Machine-learning estimates for real and hypothetical materials (not first-principles results)

Crystal; Space group; Method; Result
Co1 Sc4 Zn3(310) slab; Im-3m, cubic; ML-LDA; surface energy γ 1.75 J m⁻²
Cd1 F6 K2 Tl2; C2/m, monoclinic; ML-r2SCAN+rVV10; hole eff. mass 2.33 m_0